ML estimates for materials that may not exist:

ML-r2SCAN+rVV10 gives a-As25Sb40Se35 (at.%) (remark: a learned potential made the glass) an E of 24.1 GPa. ML-DFT-r2SCAN gives a single Th ↔ N site swap in LaThN (space group P-42m) (charge: 0) a formation energy of a close antisite pair of 5.26 eV. ML-r2SCAN+U gives a neutral O vacancy in CsNaMnRh2O6 (space group C2/m) (O-rich) an E_f of 3.05 eV. ML-r2SCAN with HSE06's shift predicts that amorphous Ge51Sb15S34 (remark: a learned potential made the glass; this method failed a lab check) has an estimated optical band gap (Tauc) of 0.49 eV.